compound, symmetry, system, method, result
ZrTi3Nb2Ir2Rh, P4/mmm, -, ML-r2SCAN, estimated E_gap 0.00 eV
BaSrCaP2, P-1, -, ML-r2SCAN, high-frequency dielectric constant 6.55
Ca4Zr3TiO12, I4mm, -, ML-HSE06, estimated E_gap 4.64 eV
SrPd2Pt3, P6/mmm, (11-20) surface, ML-r2SCAN, workfunction 4.28 eV